Values estimated by a neural network for known or invented materials (not first-principles results):

ML-HSE06 run on HfO8Ta2Zn (P2) finished: high-frequency dielectric constant = 4.39
ML-HSE06 run on Sr6InSc(BO3)6 (R-3) finished: high-frequency dielectric constant = 3.00
ML-r²SCAN+U and HSE06 run on Ca3Zn2V3O12 (P-1) finished: high-frequency dielectric constant = 3.85
ML-r²SCAN+U and HSE06 run on Fe3MnTe4 (Cm) finished: high-frequency dielectric constant = 7.80
ML-HSE06 run on F10K4OSn2 (I4/mmm) finished: high-frequency dielectric constant = 2.00
ML-r2SCAN run on CsHf7InO16 (P1) finished: high-frequency dielectric constant = 3.87
ML-HSE06 run on Na3CaLaTb2Zn2Se9 (P-1) finished: high-frequency dielectric constant = 5.45
ML-r²SCAN and r²SCAN+rVV10 run on C4H8CuO6 (P-1) finished: high-frequency dielectric constant = 2.71